At the ML-r²SCAN+U level, ordered In₀.₅Ga₀.₅CrO₃ (R3, No. 146) shows a magnetisation μ0M of 0.60 T.

At the ML-r2SCAN meta-GGA level, NiPt₁₁Zn₄ (P4/nmm, No. 129) shows a magnetisation μ0M of 0.07 T.